compound, space group, system, functional, remark, result
NaH2S3, P-1, -, ML-r²SCAN, -, bulk modulus B0 11.5 GPa
Si5Sn2Ge, Ima2, -, ML-r2SCAN+rVV10, -, elastic shear modulus 48.0 GPa
C9H15NO7, P2_1, -, ML-r2SCAN+rVV10, -, predicted band gap 4.50 eV
AlSb/In0.1875Al0.8125Sb on InSb(110), -, -, ML-HSE06 with spin–orbit coupling, this method failed a lab check, conduction-band edge of In0.1875Al0.8125Sb above that of AlSb 0.04 eV
Ba6MnIr2SO12, P2_1/c, -, ML-r2SCAN+U and HSE06, -, ion-clamped dielectric constant 4.94
K6Rb4Cu5O10 (potassium rubidium copper oxide), C2/m, -, ML-r²SCAN, -, conduction-band effective mass 14.8 m0
ScNbSe (scandium niobium selenide), P4/nmm, -, ML-r²SCAN, -, predicted band gap 0.00 eV
"amorphous silicon-arsenic-selenium (18 at.% Si, 10 at.% As and 72 at.% Se)", -, -, ML-r2SCAN+D3, a learned potential made the glass, ΔEf -0.21 eV atom⁻¹
amorphous Y71As29 oxide, -, -, ML-HSE06, a learned potential made the glass, predicted band gap including tail states 4.84 eV
BaSrNdSbO6, F-43m, -, ML-r²SCAN, -, effective mass (holes) 2.41 m0
LiZnVO4, P-421m, -, ML-r2SCAN+U, -, predicted band gap 3.49 eV
Nb7Te12 (niobium telluride), C2/m, -, ML-r2SCAN+rVV10, -, predicted band gap 0.00 eV
SnSeO4, P2_1/m, -, ML-r²SCAN, -, predicted band gap 3.20 eV
ZnSe/AlAsP (P fraction 0.4375) (substrate: AlSb(001)), -, -, ML-HSE06 with spin–orbit coupling, this method failed a lab check, valence-band edge of ZnSe above that of AlAs0.5625P0.4375 -0.32 eV
YPt2 on top of Ga2AsSb (001), -, -, ML-r2SCAN with HSE06 band edges, this method failed a lab check, Schottky barrier to the conduction band -0.06 eV
AlSiSe, R-3m, -, ML-HSE06, -, ion-clamped dielectric constant 6.92
ScZn2Ga3Se3O14, P-1, "neutral Ga vacancy (VGa), Ga-rich limit", ML-r²SCAN, -, E_f 7.86 eV
rhombohedral KErTe2 (0001) deposited on cubic Rb2Te (111), -, -, ML-r2SCAN+rVV10 with HSE06 band edges, 4f levels left out, valence-band edge of KErTe2 above that of Rb2Te 0.58 eV
a-HfO2/V3Pd interface, -, -, ML-r²SCAN, a learned potential made the glass, unrelaxed interfacial separation energy per unit area 2.80 J/m²
Pt(111) on Na2O(111) (antifluorite structure), -, -, ML-r2SCAN+rVV10 with HSE06 band edges, -, Schottky barrier to the conduction band 2.66 eV
orthorhombic Ba2ZnAs2 (110) deposited on cubic Cs2TeCl6 (110), -, -, ML-r2SCAN+rVV10 with HSE06 band edges, -, valence-band edge of Ba2ZnAs2 above that of Cs2TeCl6 2.67 eV
RuGa on AlGaN2(10-10), -, -, ML-r2SCAN with HSE06 band edges, this method failed a lab check, Schottky barrier to the conduction band 2.04 eV
PbHfO3/LaGa0.25Sc0.75O3 (substrate: SrHfO3(001)), -, -, an ML model of a dielectric-dependent hybrid with spin–orbit coupling, this method failed a lab check, conduction-band edge of LaGa0.25Sc0.75O3 above that of PbHfO3 2.03 eV
Na2Ga2Cu6Te5Se2, I-42d, -, ML-QSGW, -, predicted band gap 1.63 eV